Estimates for ideal, clean interfaces

[ML-estimated r²SCAN+rVV10] fcc gold(111)/perovskite SrBiO₃(011) interface (remark: this method failed a lab check: work of separation): work of separation (WoS) = 0.86 J m-2
[ML-estimated r²SCAN+rVV10] Fd-3m YPt2(111) on P63/mmc NbSe2(0001): work of separation (WoS) = 2.08 J m-2
[ML-estimated r²SCAN+rVV10] Pm-3m VIr3(110) on Pnma GeSe(001) (remark: this method failed a lab check: work of separation): work of separation (WoS) = 2.75 J m-2
[ML-estimated r²SCAN+rVV10] AlB2-type yttrium disilicide (101̄0)/cubic iridium(111) interface: work of separation (WoS) = 4.22 J m-2
[ML-estimated r²SCAN+rVV10] R-3m NaInSe2(11-20) on P-4m2 HgCdTe2(100) [zincblende (110)]: work of separation (WoS) = 0.44 J m-2
[ML-estimated r²SCAN+rVV10] I4/mmm Ca4Sb2O(001) on P41212 TeO2(101): work of separation (WoS) = 1.08 J m-2
[ML-estimated r²SCAN+rVV10] orthorhombic trinickel boride (010)/trigonal selenium(101̄0) interface (remark: this method failed a lab check: work of separation): work of separation (WoS) = 3.41 J m-2
[ML-estimated r²SCAN+rVV10] orthorhombic SrNbO₃(010)/α-NdB₃O₆(101̄) interface (remark: this method failed a lab check: work of separation): work of separation (WoS) = 1.47 J m-2
[ML-estimated r²SCAN+rVV10] hexagonal nickel antimonide (101̄0)/tetragonal tungsten disilicide (101) interface: work of separation (WoS) = 1.43 J m-2
[ML-estimated r²SCAN+rVV10] monoclinic niobium diantimonide (201̄)/trigonal tantalum hemicarbide (011̄1) interface: work of separation (WoS) = 2.5 J m-2
[ML-estimated r²SCAN+rVV10] zircon-type terbium vanadate (110)/hexagonal aluminum nitride (101̄0) interface: work of separation (WoS) = 1.74 J m-2
[ML-estimated r²SCAN+rVV10] Pm-3m Sc3InN(110) on P42/mnm SnO2(110) (remark: this method failed a lab check: work of separation): work of separation (WoS) = 2.8 J m-2
[ML-estimated r²SCAN+rVV10] I4/mmm HfH2(101) on I41md TaP(103): work of separation (WoS) = 2.73 J m-2
[ML-estimated r²SCAN+rVV10] B₂₇-TiB(210)/hexagonal beryllium oxide (112̄0) interface (remark: this method failed a lab check: work of separation): work of separation (WoS) = 1.79 J m-2
[ML-estimated r²SCAN+rVV10] WC-type molybdenum phosphide (101̄0)/rhombohedral RbHoO₂(101̄1) interface (remark: this method failed a lab check: work of separation): work of separation (WoS) = 0.54 J m-2
[ML-estimated r²SCAN+rVV10] Pm-3m Ti3InN(110) on Pnma CaSnO3(010) (remark: this method failed a lab check: work of separation): work of separation (WoS) = 4.47 J m-2
[ML-estimated r²SCAN+rVV10] cubic MgAg(110)/C40 tantalum digermanide (101̄1) interface: work of separation (WoS) = 2.08 J m-2
[ML-estimated r²SCAN+rVV10] rhombohedral bismuth(0001)/trigonal Co₂AlSi₂(0001) interface: work of separation (WoS) = 0.63 J m-2
[ML-estimated r²SCAN+rVV10] fcc copper(100)/pyrochlore calcium pyrotantalate (100) interface (remark: this method failed a lab check: work of separation): work of separation (WoS) = 0.76 J m-2
[ML-estimated r²SCAN+rVV10] P4/mmm FePd(001) on R-3m PtCoO2(01-12): work of separation (WoS) = 3.77 J m-2
[ML-estimated r²SCAN+rVV10] R-3m PdCoO2(0001) on Fd-3m LaNi2(110): work of separation (WoS) = 4.59 J m-2
[ML-estimated r²SCAN+rVV10] gold(001)/niobium nitride (001) stack (remark: this method has passed no lab check, and failed one on pairs that react): interfacial cleavage energy = 1.95 J m-2
[ML-estimated r²SCAN+rVV10] tantalum nitride (112̄0) [P6̄2m]/tetragonal KAgO(101) interface (remark: this method failed a lab check: work of separation): work of separation (WoS) = 0.48 J m-2
[ML-estimated r²SCAN+rVV10] nickel monoaluminide (110)/C54-type titanium disilicide (010) stack (remark: this method has passed no lab check, and failed one on pairs that react): interfacial cleavage energy = 2.83 J m-2